Read every value below as a machine-learned estimate of what the stated method would give, not as a calculation or measurement. Some random noise has been added.

Method: ML-estimated r2SCAN; property: segregation energy (final minus initial energy as the dopant leaves the semiconductor interior for the best interface site); structure: a single Fe interstitial at an interface site in the Hf2Ni/Si(001) stack (remark: an idealized interface); value: -2.3 eV.
The entry for NiP on Si(110) with one O atom in an interstitial position at the interface (remark: an idealized interface) records the ML-estimated r2SCAN dopant segregation energy (positive if the dopant prefers the semiconductor interior to every interface site) as -1.3 eV.
For an interstitial vanadium atom at the junction of CoSi2 and Ge(111) (remark: an idealized interface), the ML-estimated r2SCAN interface segregation energy (referenced to the dopant inside the semiconductor, negative if the best interface site attracts it) is -3.57 eV.
[ML-estimated r2SCAN] The segregation energy (energy change on moving the dopant from inside the semiconductor to its most stable interface site) for the B-on-Si substitution at the interface that SiGe(110) forms with CoSi (FeSi type) (remark: an idealized interface) is -0.21 eV.
